We used a machine-learned model to estimate what the named method would give for every value below; these are not calculations or measurements. Some random noise has been added.

For the interstitial binding energy (relative to the existing neutral cluster and a distant neutral interstitial, positive if bound) of an interstitial Cl atom attached to the vacancy-dopant cluster Mg2V in germanium, ML-estimated HSE06 yields about 3.07 eV.
Q: What is the ML-estimated r2SCAN best-site segregation energy (interface minus semiconductor interior) for one Ta atom in an interstitial position at an interface site in the RhGa/Si(001) stack (remark: an idealized interface)? A: -2.2 eV.
Using ML-estimated r2SCAN, we find that the best-site segregation energy for the Bi_Si substitutional defect at the interface that Si(110) forms with YPt2 (relaxed from COD 2310882) (remark: an idealized interface) is -1.5 eV.
With the ML-estimated r2SCAN functional, the interface segregation energy (lowest-energy interface site minus semiconductor bulk site) for Pd at an interstitial site at the interface between Hf5Si3 and Ge(110) (remark: an idealized interface) works out to -2.2 eV.
Within ML-estimated r2SCAN, the best-site segregation energy for As on the Si sublattice sitting between the Hf film and the SiGe(001) surface (remark: an idealized interface) comes to about -1.1 eV.
Within the ML-estimated HSE06 approximation, the pair binding strength (energy by which the neutral pair lies below its separate neutral constituents) for a single Be atom replacing Ge with Pt at an interstitial site as its nearest neighbour in SiGe (F-43m) takes the value about 1.7 eV.
If you need the work of adhesion (energy per area to part the interface into relaxed surfaces, leaving the impurity where the energy is lower) for the Nb(110)/LiF(110) (rock salt structure) stack with 6.0e14 atoms/cm² of F between the layers (remark: this method failed a lab check: a work of adhesion's change between two substrates), ML-estimated r2SCAN+rVV10 gives 0.63 J/m².
Property: interface segregation energy (referenced to the dopant inside the semiconductor, negative if the best interface site attracts it); system: interstitial Co at the Ni/SiGe(110) interface (remark: an idealized interface); ML-estimated r2SCAN value: -1.78 eV.
Based on ML-estimated r2SCAN, the interfacial dopant segregation energy for one Mn atom in an interstitial position at the interface that Ge(110) forms with YNi (remark: an idealized interface) is estimated at about -2.8 eV.
